- SmInSb2(131) surface [#20]: an ML model of the study of adsorption in HSE06+D4 (starting from r2SCAN's structures) adsorption energy of N by HSE06+D4 0.39 eV
- NiAu2(0001) surface [#194]: ML-RPBE adsorption energy of O by RPBE 2.79 eV